compound & functional & density [g/cm³] \\
\hline
glassy Si0.92Al0.08OxNy (N/(N+O) = 0.09) & an ML model of a learned potential & 2.3 \\
glassy Si0.46La0.3Al0.24O1.73 & an ML model of a learned potential & 3.8 \\
glassy As55S7Se22Si16 & an ML model of a learned potential & 3.8 \\
amorphous Si69Ta24Ti7 oxynitride with 30% N & an ML model of a learned potential & 3.9 \\
amorphous Se51As17Sb10Te22 & an ML model of a learned potential & 4.9 \\
glassy Si0.69Mg0.31O1.69 & an ML model of a learned potential & 2.4 \\
amorphous Si93Te7 oxide & an ML model of a learned potential & 2.3 \\
amorphous As12Ge21S61Se6 & an ML model of a learned potential & 2.7 \\
amorphous Y42Al31S27 oxide & an ML model of a learned potential & 3.9 \\
amorphous Ge31Si6Se63 & an ML model of a learned potential & 4.0 \\
amorphous La55Si30Ta15 oxynitride with 31% N & an ML model of a learned potential & 5.8 \\
amorphous As50Ta36Ti14 oxynitride with 39% N & an ML model of a learned potential & 5.6 \\
amorphous Sb13Si6Te49Ga32 & an ML model of a learned potential & 5.1 \\
glassy Ge35Si8Te57 & an ML model of a learned potential & 5.1 \\
glassy La0.54Al0.37Ge0.09O1.545 & an ML model of a learned potential & 5.0 \\
glassy Si0.64Sr0.24Y0.12O1.7 & an ML model of a learned potential & 3.2 \\